Surrogate-model predictions

{"formula": "TiO2", "sg": "I41/amd", "case": "-4 state of Mn substituting Ti and migrating via a Ti vacancy, anatase", "xc": "estimated r2SCAN", "long-range migration barrier [eV]": 2.31}
{"formula": "C", "sg": "Fd-3m", "case": "+2 state of Pt in interstitial configuration, diamond-cubic", "xc": "ML-predicted r2SCAN", "kinetic barrier to long-range diffusion [eV]": 4.46}